compound	symmetry	method	remark	result
amorphous B0.164C0.836:H (33 at.% H, 2.462 g/cm3)	-	ML-r²SCAN+rVV10	a learned potential made the glass	formation energy 0.33 eV/atom
monoclinic Ba4PdPtI2	P2/m	ML-r²SCAN+rVV10	-	energy of formation -1.22 eV per atom